These calculated values have been blurred a little, so none is exact.

The short answer is that the approximate HSE06 (VASP, unrelaxed) segregation energy from the bulk for Ga for Si in plane 1 (site 1, with 1 Ti and 4 Si as neighbours) at a contact of amorphous Ti0.50Si0.50 on Si, sample 23 is about -1.1 eV.
With exchange and correlation described by approximate r²SCAN (VASP, relaxed), the segregation energy from the bulk for S substituting for Ge in plane 1 at the interface of amorphous Ti0.50(Si,Ge)0.50 on Si0.5Ge0.5 (site 3, with 1 Ti, 2 Ge and 1 Si neighbors, sample 20) is about -2.27 eV.
Question: For sample 3 of the junction between amorphous Ni0.50Si0.50 and the underlying Si with one P atom in an interstice of the film (site 2, coordination shell of 1 Ni and 6 Si), what is the segregation energy from the bulk in approximate r²SCAN (VASP, relaxed, k points: 4)? Answer: about 0.53 eV.
For the segregation energy from the bulk for B for Si in plane 4 (site 1, with 4 Si as neighbours) at a contact of amorphous Ti0.50Si0.50 on Si, sample 1, the approximate r²SCAN (Ansatz, unrelaxed) value is -0.5 eV.
Approximate r²SCAN (VASP, unrelaxed) predicts the segregation energy from the bulk for Se substituting for Ge in plane 5 (site 8, 1 Ge and 3 Si neighbors) at the a-Ti0.50(Si,Ge)0.50/Si0.5Ge0.5 interface, wide sample 3 to be -0.59 eV.
At the approximate HSE06 with spin–orbit coupling level, the segregation energy from the bulk for the Ga-on-Si defect in atomic layer 4 (site 1, next to 4 Si atoms) of the Si/amorphous Ti0.50Si0.50 junction, sample 11 is -1.0 eV.
System: P for Si in the film (site 19, with 7 Ti and 2 Si as neighbours) at a contact of amorphous Ti0.50Si0.50 on Si, wide sample 5; functional: approximate HSE06 (VASP, unrelaxed); segregation energy from the bulk: -0.98 eV.
